Compound, Symmetry, Functional, Stiffness coefficient c66 [GPa]
Ni3O8V2, P21/c, ML-r2SCAN+U, 63
Sc5Zr, Cmmm, ML-r2SCAN, 32
GaGdIn2S6, C2/c, ML-r2SCAN, 19
AuPt3Y4, Pmm2, ML-r2SCAN, 45
Si7Ta6Ti3Zr2, Cm, ML-r2SCAN, 132
Y10Zn17, Imm2, ML-r2SCAN, 49
In2PtYb, Cmcm, ML-r2SCAN, 28
Bi8IrPd7Se4Ti5, I4/m, ML-r2SCAN+rVV10, 31
Hf2ZrSi2, P4/mbm, ML-r2SCAN, 91
La2Mg2Os, P4/mmm, ML-r2SCAN, 25
P2S6Tl2, Pc, ML-r2SCAN+rVV10, 8
O7Ti2Zn3, I4/mmm, ML-r2SCAN, 93